Estimated by a model fitted to DFT

NbSb$_2$(10$\bar{1}$) [C2/m] on CoSi$_2$(111) [Fm$\bar{3}$m]
functional: ML-r2SCAN+rVV10
work per unit area to separate the interface into two free surfaces: 1.51 J/m2

TiW(100) [Fd$\bar{3}$m] [bcc (100)] on Ba$_2$HfS$_4$(001) [I4/mmm]
functional: ML-r2SCAN+rVV10
remark: this method failed a lab check: work of separation
work per unit area to separate the interface into two free surfaces: 1.3 J/m2

ZrSi$_2$(001) [Cmcm] on Tc(10$\bar{1}$0) [P6$_3$/mmc]
functional: ML-r2SCAN+rVV10
work per unit area to separate the interface into two free surfaces: 3.89 J/m2

TmTl(100) [Pm$\bar{3}$m] on Al(111) [Fm$\bar{3}$m]
functional: ML-r2SCAN+rVV10
work per unit area to separate the interface into two free surfaces: 2.27 J/m2